Within ML-DFT-r2SCAN, Sc₂Ti₄In₃C₃ (R-3m) is found to have a predicted band gap of 0.00 eV.
Sr2Fe2(PdO4)3F2 (P-1) was studied in ML-r2SCAN+U, where its incompressibility equals 96 GPa.
Within ML-DFT-HSE06, KScV₂O₇ (P2₁/c) is found to have a predicted band gap of 4.67 eV.
Within an ML model of the study of a defect (r2SCAN, against HSE06's band edges), interstitial H in Mg5Zn5Te6Se4 (P-4m2) (remark: further charges may be stable) is found to have a mid-gap defect formation energy in the most favourable chemical-potential limit of 1.68 eV.
Ra₉Zn₇Hg₂Te₁₈ (P4/nnc) was studied in ML-DFT-r2SCAN, where its isotopically pure average lattice thermal conductivity at 300 K (r2SCAN, BTE) equals 0.49 W/(m·K).
Within ML-DFT-HSE06, C₈H₄O₄Zn (P2₁/c) is found to have an optical permittivity ε_opt of 2.85.
Cu₄O(PO₄)₂ (Pnma) was studied in ML-DFT-r2SCAN, where its effective hole mass equals 10.3 mₑ.
CaIn₅(1 0 3) surface (I4/mmm) was studied in ML-DFT-r2SCAN, where its workfunction equals 3.80 eV.